Q: What does ML-DFT-HSE06 give for a neutral O monovacancy (V_O) in lithium beryllium bismuth oxide (LiBe2BiO4) (space group I-42m)?
A: The ΔM_tot per vacancy is 0.000 μ_B.

Q: What does ML-DFT-r2SCAN give for YHo2Mg intermetallic (space group I4/mmm)?
A: The product of bulk resistivity and mean free path (ρ0λ) along the optimal axis is 20.0 ×10⁻¹⁶ Ω m².

Q: What does ML-DFT-r2SCAN give for Ag4GeS4 (space group P2_1/c)?
A: The density of states effective mass for electrons is 0.197 mₑ.

Task: estimate the ML-DFT-r2SCAN result for CuWO3F2 (space group Pm-3).
Answer: mean acoustic wave velocity 3.21 km/s

Q: What does ML-r2SCAN+rVV10 give for amorphous As11Al10Se79 (remark: a learned potential made the glass)?
A: The average coordination number is 2.4.

Task: estimate the ML-r2SCAN+U+rVV10 shifted to the HSE06 gap result for potassium sodium manganese sulfide (K2NaMnS6) (space group I4/m).
Answer: direct absorption onset at α = 1 μm⁻¹ 1.07 eV

Task: estimate the ML-r2SCAN+rVV10 result for potassium cadmium indium telluride (KCd2InTe4) (space group I-42m).
Answer: E 27.0 GPa

Q: What does ML-r2SCAN+rVV10 give for a (001) slab of silver magnesium indium sulfide (AgMg2InS4) (space group I-42m)?
A: The offset of occupied surface levels above the VB edge is 0.473 eV.